Approximate values from a learned model for materials that may not exist.

formula  symmetry  theory  average electron effective mass [m_e]
Cs4RbKSb2  #187  ML-r2SCAN+rVV10  0.203
orthorhombic InO$_4$Rb$_5$  No. 59  ML-r²SCAN  0.42
tetragonal Ac$_3$H$_4$N$_3$Sr$_2$  No. 139  ML-r²SCAN  0.44
orthorhombic Ba$_2$Bi$_2$Sr  No. 36  ML-r2SCAN+rVV10  0.270
rhombohedral Ca$_2$I$_2$Te  No. 166  ML-r2SCAN+rVV10  0.65
monoclinic AcBr$_6$NaRb$_2$  No. 5  ML-r2SCAN+rVV10  0.42
monoclinic BaIn$_2$S$_6$Sn  No. 15  ML-r2SCAN+rVV10  0.32
orthorhombic Cl$_4$GdLu$_3$O$_4$  No. 25  ML-r2SCAN+rVV10  6.3
monoclinic KNbS$_4$  No. 15  ML-r2SCAN+rVV10  1.28
AgNO3  C2/m  ML-r2SCAN+rVV10  1.80
CuSr2Nb2O8  P-1  ML-r²SCAN  8.4
trigonal Ba$_3$O$_9$Sb$_2$Zn  No. 164  ML-r²SCAN  0.203
SrYb(PN2)Cl2  Cm  ML-r²SCAN  0.83
triclinic Ir$_7$O$_{36}$Rb$_{28}$Tl$_2$  No. 2  ML-r²SCAN  15.4
triclinic As$_{12}$MgO$_{48}$V$_8$  No. 1  ML-r2SCAN+U  16.6
triclinic CoF$_{12}$O$_4$P$_2$S$_2$  No. 2  ML-r2SCAN+U+rVV10  48
Sr2NdTeO6  P-1  ML-r2SCAN+U  1.12
monoclinic Ga$_2$H$_3$Sb  No. 12  ML-r²SCAN  0.256
orthorhombic Co$_6$KNa$_3$Ni$_8$O$_{28}$S$_3$  No. 65  ML-r2SCAN+U  5.5
triclinic C$_{22}$H$_{15}$Cl$_2$O$_6$P  No. 1  ML-r2SCAN+rVV10  10.2
rhombohedral lead metaborate  No. 161  ML-r²SCAN  1.37
Li6CrCl8  I4/mmm  ML-r2SCAN+U  3.4
Mg3(BO3)2  R-3c  ML-r²SCAN  0.49
C14H16CdF2O6  P21/c  ML-r2SCAN+rVV10  6.3
triclinic F$_5$H$_2$In$_2$  No. 2  ML-r²SCAN  0.90
rhombohedral InS$_2$SbSe  No. 166  ML-r²SCAN  0.275
Rb5InBr6  C2/m  ML-r2SCAN+rVV10  0.95
tetragonal Ag$_{16}$CdMg$_7$O$_{32}$  No. 82  ML-r²SCAN  2.8
Cs3AcAs2O6  P-3m1  ML-r2SCAN+rVV10  1.56
cubic Cs$_4$O$_{12}$PbU$_3$  No. 229  ML-r²SCAN  20.3
orthorhombic O$_4$SbY  No. 30  ML-r²SCAN  0.45
C13H14CoNO3  C2  ML-r2SCAN+rVV10  11.7